Approximate values from a learned model for materials that may not exist:

## LaCeF7 (space group P21/c)
ML-r2SCAN meta-GGA results
high-frequency dielectric constant: 2.75

## Cs3Na3Cl2O2 (space group R32)
ML-HSE06, on the structure from r2SCAN+U results
high-frequency dielectric constant: 2.72

## TaO(PO4) (space group P2/c)
ML-r2SCAN meta-GGA results
optical dielectric constant calculated with r2SCAN: 3.53

## HfWO5 (space group C2/c)
ML-r2SCAN meta-GGA results
optical dielectric constant calculated with r2SCAN: 3.82